# A fitted model's guesses for materials that may not exist (not simulated directly)

As31Ga6S63 glass by ML-r²SCAN+rVV10 (remark: a learned potential made the glass) -> ρ 3.06 g/cm³